Task: estimate the ML-r2SCAN+rVV10 result for a NbIr$_{3}$(110)/GaAs(110) junction (remark: this method failed a lab check).
Answer: work of separation 3.45 J/m²

Q: What does ML-r2SCAN+rVV10 give for a KMgF$_{3}$(100)/LaOF(001) junction, fit 3 (remark: this method failed a lab check)?
A: The work of separation is 1.08 J/m².

Task: estimate the ML-r2SCAN+rVV10 result for a cubic CdSe(100)/Bi$_{2}$O$_{2}$Te(103) junction (remark: this method failed a lab check).
Answer: work of separation 0.62 J/m²

Task: estimate the ML-r2SCAN+rVV10 result for an ilmenite-type CaSnO$_{3}$(01$\bar{1}$2)/Ta(100) junction (remark: this method failed a lab check).
Answer: work of separation 3.13 J/m²

Task: estimate the ML-r2SCAN+rVV10 result for an In(110)/Co$_{2}$In$_{9}$(001) (P2$_{1}$/c) junction (remark: this method failed a lab check).
Answer: work of separation 1.45 J/m²

Task: estimate the ML-r2SCAN+rVV10 result for a NbGa$_{3}$(112)/WC(10$\bar{1}$0) junction, fit 2 (remark: this method failed a lab check).
Answer: work of separation 3.55 J/m²

Task: estimate the ML-r2SCAN+rVV10 result for a ScNi$_{2}$(111)/SnSe(100) (Pnma) junction (remark: this method failed a lab check).
Answer: work of separation 2.24 J/m²

Q: What does ML-r2SCAN+rVV10 give for a hexagonal La(0001)/TiO$_{2}$(101) (P4$_{2}$/mnm) junction (remark: this method failed a lab check)?
A: The work of separation is 2.49 J/m².

Q: What does ML-r2SCAN+rVV10 give for a Rb$_{2}$Se(110)/α-W(110) junction, fit 3 (remark: this method failed a lab check)?
A: The work of separation is 1.25 J/m².

Task: estimate the ML-r2SCAN+rVV10 result for Pa-3 PtP2(100) on I-42d AgAlTe2(101) (remark: this method failed a lab check).
Answer: work of separation 0.93 J/m²

Q: What does ML-r2SCAN+rVV10 give for a Ga(111)/Li$_{3}$PO$_{4}$(100) junction (remark: this method failed a lab check)?
A: The work of separation is 0.50 J/m².

Task: estimate the ML-r2SCAN+rVV10 result for a hexagonal MoTe$_{2}$(0001)/BaI$_{2}$(001) junction (remark: this method failed a lab check).
Answer: work of separation 0.24 J/m²